Learned estimates of DFT results for materials that may not exist.

[ML-r2SCAN+rVV10] monolayer WSi2N4 on Ag(100): unrelaxed work of adhesion = 0.43 J/m²